| Crystal | Symmetry | Case | Theory | Remark | Result |
|---|---|---|---|---|---|
| In₄SnS₇ | Pc | - | ML-DFT-r2SCAN | - | Tr(κL)/3 of the isotopically pure material at room temperature (BTE, r2SCAN functional) 0.65 W/m·K |
| CsAu₂Tl | Pmma | (001) face | ML-DFT-r2SCAN | - | γ_surf 0.17 J/m^2 |
| NaYS₂(0001)/LaCrO₃(100) interface | - | - | ML-r2SCAN+rVV10 | this method failed a lab check | work of separation 0.68 J/m^2 |
| ZnMg₂F₆ | Pnma | temperature: 300 | ML-DFT-r2SCAN | - | Tr(κL)/3 of the isotopically pure material at room temperature (BTE, r2SCAN functional) 5.6 W/m·K |
| Cu₂RhAlSe₄ | P3̄m1 | (101̄0) face | ML-DFT-r2SCAN | - | valence band maximum below the vacuum level 5.29 eV |
| Lu2Ni2Ga | Cmmm | (010) surface | ML-RPBE | - | CO adsorption energy using the revised PBE functional of Hammer, Hansen and Nørskov -1.56 eV |
| amorphous Sn–Ga–Si–O (20.8 at.% Sn, 7.6 at.% Ga, 6.2 at.% Si and 65.4 at.% O) | - | - | ML-r2SCAN+rVV10 | a learned potential made the glass | Young modulus 112 GPa |
| Li₃Th₂MnGe₄ | I4̄m2 | - | ML-DFT-r2SCAN | - | shear elastic modulus 50 GPa |
| La₃Ta₃N₈ | P2₁/c | - | ML-r2SCANh | without LO-TO splitting | top zone-centre optical mode 871 cm⁻¹ |
| scheelite-type LuAsO₄ | - | As-on-Lu antisite | ML-r2SCAN with HSE06 band edges | further charges may be stable | donor level (0/1+) above Ev 1.18 eV |
| Cd₂Sn₂SbP₃ | C2 | P-on-Cd antisite | ML-DFT-HSE06 | further charges may be stable | donor level (0/1+) above Ev 0.76 eV |
| Ta₄Ga₃Ge | Pmm2 | - | ML-DFT-r2SCAN | - | shear elastic modulus 96 GPa |
| Pd₄Te₇Se | R3 | (101̄1) face | ML-DFT-r2SCAN | - | γ_surf 0.34 J/m^2 |
| Sc₈Ti₁₂V₃Ge₁₅Pt₂ | R3̄m | - | ML-DFT-r2SCAN | without LO-TO splitting | top zone-centre optical mode 340 cm⁻¹ |
| BaZr0.25Hf0.75O3/LaAlO3 on Ca0.5Pb0.5SnO3(001) | - | - | an ML model of a dielectric-dependent hybrid+SOC | this method failed a lab check | CBO (second layer relative to the first layer) 0.17 eV |
| Nd₆NbAg₃Ge₃S₁₄O₄ | C2/c | O self-interstitial | ML-r2SCAN+rVV10 with HSE06 band edges | further charges may be stable; 4f levels left out | acceptor level (1-/0) above Ev 0.96 eV |